Machine-learning estimates, not calculations

Compound; Symmetry; Case; Functional; Result
polar orthorhombic HfO₂; Pca2₁, No. 29; N-Cr pair (N_{O}–Crᵢ); ML-HSE06 hybrid DFT; E_b (positive if bound) for (N_{O}–Crᵢ)⁻⁴ from N_{O}⁻¹ + Crᵢ⁻³ -0.16 eV
diamond (C); -; B-Se pair (B_{C}–Se_{C}); ML-estimated HSE06 hybrid DFT; E_b (positive if bound) for neutral pair from neutral constituents 5.11 eV
β-Ga₂O₃; C2/m, No. 12; Sn-Y pair (Sn_{Ga}–Y_{Ga}); estimated HSE06 hybrid DFT; E_b (positive if bound) for (Sn_{Ga}–Y_{Ga})⁺¹ from Sn_{Ga}⁺¹ + Y_{Ga}⁰ -0.03 eV
diamond cubic Si; -; F-Ni pair (Fᵢ–Niᵢ); surrogate HSE06 hybrid DFT; E_b (positive if bound) for (Fᵢ–Niᵢ)⁻¹ from Fᵢ⁻¹ + Niᵢ⁰ 0.36 eV
α-Al2O3; R-3c; Ge on Al's site next to Ni on Al's site; ML-predicted HSE06 hybrid DFT; E_b (positive if bound) for E_F at midgap 0.6 eV
bixbyite In₂O₃; -; Ga-Co pair (Ga_{In}–Coᵢ); estimated HSE06 hybrid DFT; E_b (positive if bound) for neutral pair from neutral constituents 0.29 eV
cubic GaP; -; Se-N pair (Se_{P}–Nᵢ); estimated HSE06 hybrid DFT; E_b (positive if bound) for (Se_{P}–Nᵢ)⁺¹ from Se_{P}⁺¹ + Nᵢ⁰ -0.01 eV
2H-MoS2; P63/mmc; Cl on S's site next to F on S's site; ML-estimated HSE06 hybrid DFT; E_b (positive if bound) for E_F at the VBM -0.12 eV
B1 MgO; -; Cd-Li pair (Cd_{Mg}–Li_{Mg}); ML-estimated HSE06 hybrid DFT; E_b (positive if bound) for neutral pair from neutral constituents 1.14 eV
tetragonal GeO₂; -; I-N pair (I_{O}–N_{O}); ML-estimated HSE06 hybrid DFT; E_b (positive if bound) for (I_{O}–N_{O})⁰ from I_{O}⁺¹ + N_{O}⁻¹ 0.75 eV
HfSiO4; I41/amd; Al on Hf's site next to Sb on Hf's site; ML-HSE06 hybrid DFT; E_b (positive if bound) for (Al_{Hf}–Sb_{Hf})⁺¹ from Al_{Hf}⁰ + Sb_{Hf}⁺¹ 0.07 eV
wurtzite BeO; P63mc; Nb on Be's site next to a vacancy of Be; ML-predicted HSE06 hybrid DFT; E_b (positive if bound) for (Nb_{Be}–V_{Be})⁻³ from Nb_{Be}⁻¹ + V_{Be}⁻² -0.39 eV